Surrogate-model predictions

CaF2 (space group Fm-3m), S on F's site next to interstitial F / ML-estimated HSE06 / binding energy of the pair in charge state +4 2.97 eV
InGaZnO4 (space group P2/m), nearest-neighbour configuration of the Mn_In substitutional defect and substitutional Nb on the In site, an ordered alloy / ML-predicted HSE06 / binding energy (positive if they attract) (between neutral defects) 0.17 eV